crystal	space group	method	resistivity at 300 K [μΩ cm]
Pt1 Sb1 Se1	P2₁3	ML-r2SCAN	52
Ba₄Pd₇Pt intermetallic	Cmm2	ML-r2SCAN	53
SrMgIn3	I-4m2	ML-PBEsol	18.0
Sc₅Ga₂ intermetallic	Ibam	ML-r2SCAN	122
Ag7 Ir7 Ti6 W1 Zn19	C2/m	ML-r2SCAN	57
barium cobalt gold nitride Ba₂CoAuN	P4/mmm	ML-r2SCAN	29.3
Ba3SmInGa3Ge2	I-4	ML-r2SCAN	104
MgZnIn4Ga4Fe	P-62m	ML-PBEsol with spin–orbit coupling	45.2
thulium antimonide Tm₅Sb₃	I4/mmm	ML-r2SCAN	47
BaSrAl10Ga2Sn2	C2/m	ML-r2SCAN	24.9
titanium nickel tungsten carbide Ti₄Ni₆W₇C₅	P2/m	ML-r2SCAN	66
Au2ZrTe3	P21/m	ML-r2SCAN	131
strontium indium gold nitride Sr₄InAuN₃	P6̄m2	ML-r2SCAN	58
tantalum vanadium carbide Ta₂V₄C₅	C2/m	ML-r2SCAN	35.5
Sc₂NiIr₃ intermetallic	R3̄m	ML-r2SCAN	47
Y₂ScCo₈Sn₄ intermetallic	P6₃mc	ML-r2SCAN	116